Learned estimates of DFT results.

[an ML model of the study of adsorption in HSE06 (starting from r2SCAN's structures)] tetragonal Dy2Ba2Ge (P42/mnm, No. 136), (101) facet: adsorption energy of HCOO by HSE06 = -3.83 eV
[ML-RPBE] rhombohedral Ru3PGeGa3 (R-3m, No. 166), (10-11) facet: adsorption energy of H by RPBE = -0.25 eV